Neural-network predictions for possibly hypothetical materials (not calculations).

Ca(SH)Br (P6_3mc) / ML-r2SCAN+rVV10 / G-modulus: 9 GPa
amorphous As62Sb19Te19 / ML-r2SCAN+rVV10 (remark: a learned potential made the glass) / Young's modulus: 28 GPa
amorphous Si0.95Al0.05O1.536N0.293 / ML-HSE (remark: a learned potential made the glass) / predicted band gap Eg including band-tail states: 5.1 eV
Rh host with F solute at T = 800 K / ML-r²SCAN / Gibbs free energy of grain boundary segregation: -1.3 eV